Machine-learning estimates, not calculations

| Formula | Functional | Remark | Result |
|---|---|---|---|
| Mg(0001) on Ta2Si(101) (CuAl2 structure) | ML-predicted r²SCAN+rVV10 | this method has passed no lab check, and failed one on pairs that react | separation work 2.22 J/m² |
| orthorhombic CuTe(001) on a tetragonal MgF₂(100) substrate | ML-predicted r²SCAN+rVV10 | this method failed a lab check: work of separation | ideal work of separation (W_sep) 0.21 J/m² |
| cubic V₃Ge(110) on a hexagonal Mg(0001) substrate | ML-predicted r²SCAN+rVV10 | - | ideal work of separation (W_sep) 2.33 J/m² |
| tetragonal TiAl(101) on an orthorhombic Cs₂P₃(001) substrate | ML-predicted r²SCAN+rVV10 | this method failed a lab check: work of separation | ideal work of separation (W_sep) 0.42 J/m² |
| rhombohedral Bi(01-12) on a CrB-type NiB(010) substrate | ML-predicted r²SCAN+rVV10 | - | ideal work of separation (W_sep) 1.42 J/m² |
| Fm-3m LaSb(100) on P63/mmc Hf(10-10) | ML-predicted r²SCAN+rVV10 | - | ideal work of separation (W_sep) 2.05 J/m² |
| cubic Mg₂Si(110) on a rutile-type CoF₂(100) substrate | ML-predicted r²SCAN+rVV10 | - | ideal work of separation (W_sep) 1.68 J/m² |
| L12 TmIn₃(110) on a cubic Sc₃InN(100) substrate | ML-predicted r²SCAN+rVV10 | - | ideal work of separation (W_sep) 2.08 J/m² |